1. K19CrGeTe6Se7 in P2_13, no. 198: ML-HSE06 predicted E_gap 2.0 eV
2. amorphous Si59V41 oxynitride with 21% N: ML-r2SCAN (remark: a learned potential made the glass) energy of formation (E_form) -2.4 eV atom⁻¹
3. cubic Nb3Al2C(110)/silica(001) (P4_12_12) stack: ML-r2SCAN+rVV10 (remark: this method failed a lab check) ideal work of separation 2.5 J m-2
4. AlPSe4 in P-42c, no. 112: ML-GW (G0W0@r2SCAN) predicted E_gap 3.2 eV
5. YIn2N3 in P63/mcm, (21-32) surface: ML-r2SCAN+rVV10 E_vac − E_VBM 4.4 eV
6. SrSnO3/LaAl0.25Sc0.75O3 on LaScO3(001): an ML model of a dielectric-dependent hybrid + SOC (remark: this method failed a lab check) VBM of SrSnO3 relative to LaAl0.25Sc0.75O3 -0.7 eV
7. Sn3O in R-3c, (10-14) surface: ML-r2SCAN fluorine adsorption energy calculated with the r²SCAN functional -0.9 eV
8. Y2CdC in Cmcm, no. 63: ML-r2SCAN, quasi-harmonic to first order mean linear thermal expansion coefficient at room temperature from r2SCAN 11 ppm/°C
9. La6In11NbO28 in C2: ML-r2SCAN valence-band hole effective mass 7 m0
10. amorphous Co39Ga42B19: ML-r2SCAN (remark: a learned potential made the glass; the modulus is about 15% above a fully relaxed glass's) elastic modulus 129 GPa
11. cubic TmAu(111) on top of orthorhombic As2SO6(001): ML-r2SCAN+rVV10 with HSE06 band edges (remark: this method failed a lab check; 4f levels left out) electron injection barrier 2.4 eV
12. Mn2PdN (001) in Pmmn, no. 59: ML-r2SCAN work function 4.2 eV